Machine-learning estimates for materials that may not exist:

Calculations on a film of orthorhombic FeP₂(101) on cubic TiCoSb(100) with ML-r²SCAN+rVV10 with HSE06 band edges yield a VBM of the film relative to the substrate of 0.14 eV. Calculations on the (100) surface of Li4Ga3Si3O12Br (P-43n) (from the bulk band edges) with ML-DFT-r2SCAN yield an ionisation energy of 7.87 eV. With ML-DFT-r2SCAN, we obtain for a neutral tantalum-site vacancy (VTa) in ZnTa₂(As₂O₇)₃ (P2₁/c, no. 14) (Ta-rich) an E_f of 16.09 eV. Calculations on V₃Sb₂ (vanadium antimonide) (R-3m, no. 166) with ML-DFT-r2SCAN yield a predicted VBM–CBM gap of 0.00 eV. With ML-r²SCAN+rVV10, we obtain for the (001) surface of KCuUSe3 (Cmcm) (from the bulk band edges) an ionisation energy of 4.57 eV. With ML-DFT-HSE06, we obtain for an interstitial indium atom (Inᵢ) in K₂HoF₅ (potassium holmium fluoride) (Pnma, no. 62) (remark: further charges may be stable; 4f levels left out) a (+/0) CTL above the VBM of 6.83 eV. With ML-r²SCAN+rVV10 with HSE06 band edges, we obtain for a film of monoclinic MgV₂O₆(10-1) on cubic BaSnO₃(100) a VBM of the film relative to the substrate of -0.73 eV. With ML-r²SCAN+rVV10 with HSE06 band edges, we obtain for β-TeO₃(0001) with a rhombohedral PdCoO₂(0001) overlayer (remark: this method failed a lab check) a Schottky barrier to the conduction band of 0.10 eV.